Approximate values from a learned model for known or invented materials

When crystalline NbZrN2 on amorphous HfSiO4 is calculated with ML-DFT (r2SCAN) (remark: a learned potential made the glass; this method failed a lab check), the Φ$_m$,eff is 4.13 eV.

When a film of Gd$_5$Si$_3$ on CdS (0001) is calculated with ML-r²SCAN with HSE06 band edges (remark: this method failed a lab check; 4f levels left out), the electron barrier height is -0.37 eV.

When dihafnium nitride (space group I4$_1$/amd, no. 141) is calculated with ML-DFT (r2SCAN), the average linear thermal expansivity at T = 300 K is 5.3 ×10⁻⁶ K⁻¹.

When bilayer (IO)$_2$SeO$_4$ is calculated with ML-r²SCAN+rVV10 (remark: this method failed a lab check), the W$_{sep}$ is 0.385 J m⁻².

When the Si$_2$N$_2$O (110)–Ca (001) interface is calculated with ML-r²SCAN+rVV10 (remark: this method failed a lab check), the ideal work of separation is 2.22 J m⁻².

When a film of Ti$_2$Ga on N-terminated diamond (111) is calculated with ML-r²SCAN with HSE06 band edges (remark: this method failed a lab check), the electron barrier height is 1.68 eV.

When GdHSe (space group P-6m2) is calculated with ML-r²SCAN and r²SCAN+rVV10, the low-frequency dielectric constant is 14.9.

We ran ML-HSE06 with spin–orbit coupling on the ZnCdSe (6.25% Zn)–CdSe heterointerface, coherently strained to (110)-oriented GaSb (remark: this method failed a lab check) and found that its conduction band offset of CdSe with respect to Zn$_{0.0625}$Cd$_{0.9375}$Se is 0.00 eV.

We ran ML-DFT (r2SCAN) on Ca$_2$YN (space group Cmcm, no. 63) and found that its shear modulus of elasticity is 23.0 GPa.

When the (10-10) surface of Mn2IrN3 (space group P63/mmc) is calculated with ML-RPBE, the RPBE E$_{ad}$(OH) is -0.02 eV.

When the Ti-terminated CaTiO$_3$ (010)–Nb (110) interface is calculated with ML-r²SCAN+rVV10 (remark: this method failed a lab check), the ideal work of separation is 2.39 J m⁻².

When Ca2PtIn3 (space group Cm) is calculated with ML-DFT-PBEsol, the resistivity ρ at 300 K is 26.5 μΩ cm.

When SrInAlTe$_4$ (space group P4/nbm, no. 125) is calculated with ML-r²SCAN and r²SCAN+rVV10, the electronic contribution to the dielectric constant is 7.36.

When the Mg$_3$As$_2$P (10$\bar{1}$1) surface (space group P$\bar{6}$2m, no. 189) is calculated with ML-DFT (r2SCAN), the surface formation energy is 0.68 J m⁻².

When the ZrCu (2 0 1) surface (space group Pnma, no. 62) is calculated with ML-r²SCAN+rVV10, the work function φ is 3.90 eV.

When the MoN (10$\bar{1}$1)–Pb (111) interface is calculated with ML-r²SCAN+rVV10 (remark: this method failed a lab check), the ideal work of separation is 1.71 J m⁻².